# Output of a DFT surrogate for possibly hypothetical materials

When amorphous Ga24Ge76 is calculated with ML-r2SCAN+rVV10 (remark: a learned potential made the glass), the density is 5.39 g/cm³.
We ran ML-DFT (r2SCAN) on crystalline Os on amorphous SiO2 (remark: a learned potential made the glass) and found that its unrelaxed work of separation is 0.63 J/m².
We ran an ML model of the study of adsorption in HSE06+D4 (starting from r2SCAN+rVV10's structures) on the (112) surface of LaNiRhAl2 [P4/nmm] and found that its adsorption energy of S by HSE06+D4 is -2.66 eV.
We ran ML-DFT (r2SCAN) on an amorphous SiO2/HfO2 gate stack with 50% Pr–50% W oxide dipole layer (remark: a learned potential made the glass; this method failed a lab check; the HfO2 is largely crystalline) and found that its threshold shift is -0.383 V.
We ran ML-r2SCAN+rVV10 with HSE06 band edges on GaPO4(01−12) (berlinite type) with a Cu(111) overlayer and found that its electron barrier is 2.51 eV.
We ran ML-hybrid DFT (HSE06) on a N dopant on a S site in Li2Ag2TiS4 [I-42m, no. 121] (remark: further charges may be stable) and found that its transition level above valence band (0/-1) is 0.55 eV.
When Y3Ni7Si4 [C2/m, no. 12] is calculated with ML-DFT (r2SCAN), the phonon-limited resistivity at 300 K is 58 μΩ cm.
When the crystalline CrNb/a-ZrO2 interface is calculated with ML-DFT (r2SCAN) (remark: a learned potential made the glass), the unrelaxed work of separation is 3.44 J/m².
We ran ML-r2SCAN+rVV10 on the MgI2O6 homobilayer (remark: this method failed a lab check) and found that its work of separation is 0.714 J/m².
We ran ML-r2SCAN+rVV10 on MgO(001) (rock salt type) with a Bi(0001) overlayer (remark: this method failed a lab check) and found that its work of separation is 0.31 J/m².
When Y2MoO6 [P2/c, no. 13] is calculated with ML-r2SCAN, quasi-harmonic to first order, the mean linear thermal expansion at 300 K by r2SCAN is 8.6 10⁻⁶/K.
When amorphous Ge–Si (8 at.% Ge and 92 at.% Si, mass density 2.411 g cm⁻³) is calculated with ML-DFT (r2SCAN) (remark: a learned potential made the glass), the static dielectric constant is 17.4.